Learned estimates of DFT results for materials that may not exist

We ran ML-r²SCAN+rVV10 on amorphous Zn52Ge25Ca12Sn11 oxide (remark: a learned potential made the glass) and found that its formation energy is -1.85 eV/atom. When amorphous N56Nb32Ba12 oxide is calculated with ML-r²SCAN+rVV10 (remark: a learned potential made the glass), the formation energy is -2.10 eV/atom. When amorphous Ge11Se59Te30 is calculated with ML-r²SCAN+rVV10 (remark: a learned potential made the glass), the formation energy is 0.00 eV/atom. When amorphous Si-Ca-Al-B-O-N (cation ratio Si:Ca:Al:B = 54:20:16:10, N/(N+O) = 0.12) is calculated with ML-r²SCAN+rVV10 (remark: a learned potential made the glass), the formation energy is -2.81 eV/atom. We ran ML-r²SCAN+rVV10 on amorphous Ga56In23Al21 oxide (remark: a learned potential made the glass) and found that its formation energy is -2.20 eV/atom. We ran ML-r²SCAN+rVV10 on amorphous Hf-Ga-O-N (cation ratio Hf:Ga = 71:29, N/(N+O) = 0.93) (remark: a learned potential made the glass) and found that its formation energy is -1.64 eV/atom. When amorphous TiSiYNbOx (Ti:Si:Y:Nb = 34:26:25:15) is calculated with ML-r²SCAN+rVV10 (remark: a learned potential made the glass), the formation energy is -3.30 eV/atom. When amorphous Ge23S77 is calculated with ML-r²SCAN+rVV10 (remark: a learned potential made the glass), the formation energy is -0.16 eV/atom. We ran ML-r²SCAN+rVV10 on amorphous Ge45C45N10 at 1.725 g/cm³ (remark: a learned potential made the glass) and found that its formation energy is 0.48 eV/atom. We ran ML-r²SCAN+rVV10 on amorphous TiSrNbZrOx (Ti:Sr:Nb:Zr = 49:31:11:9) (remark: a learned potential made the glass) and found that its formation energy is -3.35 eV/atom. We ran ML-r²SCAN+rVV10 on amorphous Si70B17Ti10Al3 oxide (remark: a learned potential made the glass) and found that its formation energy is -2.94 eV/atom. We ran ML-r²SCAN+rVV10 on amorphous La-Zr-O-N (cation ratio La:Zr = 53:47, N/(N+O) = 0.58) (remark: a learned potential made the glass) and found that its formation energy is -2.46 eV/atom. We ran ML-r²SCAN+rVV10 on amorphous Si62Zn32B6 oxide (remark: a learned potential made the glass) and found that its formation energy is -2.58 eV/atom. When amorphous Si71Al23Ca6 oxynitride with 94% N is calculated with ML-r²SCAN+rVV10 (remark: a learned potential made the glass), the formation energy is -1.28 eV/atom. We ran ML-r²SCAN+rVV10 on amorphous C53Hf17Sc16Fe14 oxide (remark: a learned potential made the glass) and found that its formation energy is -2.74 eV/atom. We ran ML-r²SCAN+rVV10 on amorphous Hf72B28 oxide (remark: a learned potential made the glass) and found that its formation energy is -3.43 eV/atom. We ran ML-r²SCAN+rVV10 on amorphous silicon zirconium titanium oxide (Zr/(Si+Zr+Ti) = 0.38, Ti/(Si+Zr+Ti) = 0.2) (remark: a learned potential made the glass) and found that its formation energy is -3.27 eV/atom. When amorphous AlGeHfTiOx (Al:Ge:Hf:Ti = 40:32:15:13) is calculated with ML-r²SCAN+rVV10 (remark: a learned potential made the glass), the formation energy is -2.80 eV/atom. We ran ML-r²SCAN on amorphous Ti–Ni–Hf–Si (45 at.% Ti, 26 at.% Ni, 22 at.% Hf and 7 at.% Si) (remark: a learned potential made the glass) and found that its formation energy is -0.25 eV/atom. When amorphous Al53La47 oxynitride with 41% N is calculated with ML-r²SCAN+rVV10 (remark: a learned potential made the glass), the formation energy is -2.60 eV/atom. We ran ML-r²SCAN+rVV10 on amorphous SiBSnOx (Si:B:Sn = 72:18:10) (remark: a learned potential made the glass) and found that its formation energy is -2.74 eV/atom. When amorphous Si-Al-O-N (cation ratio Si:Al = 90:10, N/(N+O) = 0.73) is calculated with ML-r²SCAN+rVV10 (remark: a learned potential made the glass), the formation energy is -1.53 eV/atom. When amorphous LiCa (atomic ratio Li:Ca = 60:40) is calculated with ML-r²SCAN (remark: a learned potential made the glass), the formation energy is -0.09 eV/atom. We ran ML-r²SCAN+rVV10 on amorphous NbTiBiOx (Nb:Ti:Bi = 65:23:12) (remark: a learned potential made the glass) and found that its formation energy is -2.82 eV/atom. We ran ML-r²SCAN+rVV10 on amorphous Mg-B-O-N (cation ratio Mg:B = 55:45, N/(N+O) = 0.15) (remark: a learned potential made the glass) and found that its formation energy is -2.51 eV/atom. When amorphous Si0.215C0.785:H (21 at.% H, density 1.862 g/cm³) is calculated with ML-r²SCAN+rVV10 (remark: a learned potential made the glass), the formation energy is 0.35 eV/atom. We ran ML-r²SCAN+rVV10 on amorphous Al73Si14La7Ti6 oxide (remark: a learned potential made the glass) and found that its formation energy is -3.24 eV/atom. We ran ML-r²SCAN+rVV10 on amorphous tellurium silicon titanium oxide (Si/(Te+Si+Ti) = 0.36, Ti/(Te+Si+Ti) = 0.03) (remark: a learned potential made the glass) and found that its formation energy is -1.79 eV/atom. When amorphous Ge–Sb–Se (9 at.% Ge, 20 at.% Sb and 71 at.% Se) is calculated with ML-r²SCAN+rVV10 (remark: a learned potential made the glass), the formation energy is -0.12 eV/atom. When amorphous As47Ta22Se20Te11 is calculated with ML-r²SCAN+rVV10 (remark: a learned potential made the glass), the formation energy is -0.28 eV/atom. We ran ML-r²SCAN+rVV10 on amorphous AlCaOx (Al:Ca = 69:31) (remark: a learned potential made the glass) and found that its formation energy is -3.28 eV/atom. When amorphous Ti-B-Mg-O-N (cation ratio Ti:B:Mg = 73:18:9, N/(N+O) = 0.42) is calculated with ML-r²SCAN+rVV10 (remark: a learned potential made the glass), the formation energy is -2.34 eV/atom.